Machine-learning estimates, not calculations

Crystal	Method	Remark	Interfacial work of separation [J m-2]
Nb₃Sn(110) on top of Y₃Ge₅(010)	estimated r2SCAN+rVV10	-	3.4
BaMoO₃(111) on top of CuInS₂(103)	estimated r2SCAN+rVV10	this method failed a lab check: work of separation	2.4
YbHg(110) on top of CaSb₂O₆(101̄1)	estimated r2SCAN+rVV10	this method failed a lab check: work of separation	3.1
Ag₂SiS₃(001) on top of CaS(100)	estimated r2SCAN+rVV10	-	0.6
Fm-3m Yb(111) on P-6m2 MoP(0001)	estimated r2SCAN+rVV10	-	3
Cs₂GeF₆(110) on top of cubic LaAlO₃(110)	estimated r2SCAN+rVV10	-	0.6
La(001) on Al-ended AlB2(0001) (aluminium diboride structure)	estimated r2SCAN+rVV10	this method has passed no lab check, and failed one on pairs that react	2.1
LaZn₅(101̄0) on top of HfSe₂(0001)	estimated r2SCAN+rVV10	this method failed a lab check: work of separation	1.1